Machine-learning estimates for possibly hypothetical materials (not simulated directly)

[ML-r²SCAN] CoC [Imma]: energy of zero-point lattice vibrations = 81 meV/atom
[ML-optB86b-vdW] PrH₂Br [R3̄m]: crystal density = 5.2 g/cm^3